{"formula": "holmium(III) arsenate", "sg": "I41/amd", "case": "interstitial H, at the defect's most favorable μ limit", "xc": "ML-r2SCAN with HSE06 band edges", "remark": "further charges may be stable", "energy of defect formation with the Fermi level at the gap centre [eV]": 0.92}